Estimated by a model fitted to DFT

{"formula": "cubic TbHg(111) on a cubic cesium hydride (100) substrate", "xc": "ML-predicted r²SCAN+rVV10", "remark": "this method failed a lab check: work of separation", "interfacial work of separation [J/m2]": 0.8}